We used a machine-learned model to estimate what the named method would give for every value below; these are not calculations or measurements. Some random noise has been added.

Question: For the S_Si substitutional defect placed at the VSi2 (CrSi2 type)-on-SiGe(001) interface (remark: an idealized interface), what is the best-site segregation energy (interface minus semiconductor interior) in estimated r2SCAN? Answer: -2.7 eV.
For a system consisting of the nearest-neighbour pair of substitutional Re on the Si site and one Ru atom in place of a host Si atom in SiGe, ordered as zinc blende (the real alloy is random), the estimated HSE06 binding energy (energy released when two neutral defects form a neutral pair) is 0.4 eV.
Property: binding energy (separated minus paired, all defects neutral); system: a defect pair in monoclinic ZrO2 with N substituting for O next to the S_i defect; estimated HSE06 value: 1.1 eV.
This section concerns the O_i defect at the buried interface of Pd2B-covered Si(001) (remark: an idealized interface), whose bulk-to-interface transfer energy (dopant energy at the best interface site minus that in the semiconductor) in estimated r2SCAN is -0.19 eV.
At the estimated r2SCAN level, the interface segregation energy (lowest-energy interface site minus semiconductor bulk site) for the In-on-Si substitution at the interface between SrSi and Si(110) (remark: an idealized interface) is -1.5 eV.
We report the estimated HSE06 complex binding energy (sum of the two neutral formation energies minus that of the neutral pair) for the Ni interstitial with the Cu_i defect as its nearest neighbour in ZnO (P63mc) as 1.37 eV.
We report the estimated HSE06 neutral binding energy (referenced to the two isolated neutral defects, positive if pairing is favoured) for the 1NN complex of substitutional As on the O site with substitutional F on the O site in MgO (Fm-3m) as about 5.1 eV.
For a system consisting of an overlayer of Ag(111) on Ti-ended 211 MAX-type Ti2AlC(0001) with 3.1 atoms/nm² of S at the buried interface (remark: this method has passed no lab check, and failed one on pairs that react), the estimated r2SCAN+rVV10 relaxed work of separation is about 2.1 J/m2.
In estimated HSE06, the neutral complex binding energy associated with C at an interstitial site and substitutional Te on the O site in adjacent positions in the monoclinic HfO2 lattice is about -0.1 eV.
In this work, the defect binding energy (pair and separate parts all uncharged, positive means bound) for interstitial C and an interstitial Li atom on neighbouring sites in polar orthorhombic HfO2 at the estimated HSE06 level is 2.8 eV.
Modelling a layer of Pd(111) on a substrate of PtCoO2(11-20) (delafossite structure) with Zr at a dose of 1.3e15 cm^-2 sandwiched between them (remark: not checked against measurements) with estimated r2SCAN, one finds that the relaxed separation work is 4.5 J/m².
